Properties predicted by machine learning for materials that may not exist (not calculations).

Ca3(TeO3)Cl3 (P-1, No. 2) by ML-r²SCAN → bulk modulus divided by modulus of rigidity 2.24
Ti3Ir5 (P-3c1) by ML-r²SCAN → bulk modulus divided by modulus of rigidity 2.35
Zr5Ga2Ge (I4/mcm, No. 140) by ML-r²SCAN → bulk modulus divided by modulus of rigidity 1.83
BaSnGe2O6 (Cmcm, No. 63) by ML-r²SCAN → bulk modulus divided by modulus of rigidity 2.07
KTlBeF6 (P2_1/m, No. 11) by ML-r²SCAN → bulk modulus divided by modulus of rigidity 2.41
ordered K3OI0.5Br0.5 (P4/mmm, No. 123) by ML-r2SCAN+rVV10 → bulk modulus divided by modulus of rigidity 1.71
PtPd3Al4 (P4/mmm) by ML-r²SCAN → bulk modulus divided by modulus of rigidity 3.11
Ti6NiOs2Au3 (P1, No. 1) by ML-r²SCAN → bulk modulus divided by modulus of rigidity 3.00
Ba2Ti3O8 (P31m, No. 157) by ML-r2SCAN+U+rVV10 → bulk modulus divided by modulus of rigidity 2.72
Er2Al3Si2 (C2/m, No. 12) by ML-r²SCAN → bulk modulus divided by modulus of rigidity 1.30
YbCu6Bi4 (P-6m2, No. 187) by ML-r²SCAN → bulk modulus divided by modulus of rigidity 4.22
ZrTi2Fe12Ge24Pt8 (Pmn21) by ML-r²SCAN → bulk modulus divided by modulus of rigidity 1.81
CaMgSe2Ga2 (P-3m1) by ML-r²SCAN → bulk modulus divided by modulus of rigidity 1.78
TiNb2Ir9 (P2_1, No. 4) by ML-r²SCAN → bulk modulus divided by modulus of rigidity 1.73
Li4NbO4 (I4/m) by ML-r²SCAN → bulk modulus divided by modulus of rigidity 1.86
VRuP (Pnma, No. 62) by ML-r²SCAN → bulk modulus divided by modulus of rigidity 1.96
La9Mg6Ga3Ge3Pt2 (C2/c, No. 15) by ML-r²SCAN → bulk modulus divided by modulus of rigidity 1.76
Fe3SiO (Cmcm, No. 63) by ML-r²SCAN → bulk modulus divided by modulus of rigidity 2.26
ScHf5Fe6 (P4/m, No. 83) by ML-r²SCAN → bulk modulus divided by modulus of rigidity 1.77
Cr3CoN (I4/mcm, No. 140) by ML-r²SCAN → bulk modulus divided by modulus of rigidity 1.42
Sn3(VO4)2 (P2_1/c, No. 14) by ML-r²SCAN → bulk modulus divided by modulus of rigidity 1.38
SrMgAl3 (Cmcm, No. 63) by ML-r²SCAN → bulk modulus divided by modulus of rigidity 1.38
Ce3Ag4Sn4 (Immm, No. 71) by ML-r²SCAN → bulk modulus divided by modulus of rigidity 1.81
Y7Ge2Rh7S10 (P4_2/mmc, No. 131) by ML-r²SCAN → bulk modulus divided by modulus of rigidity 2.16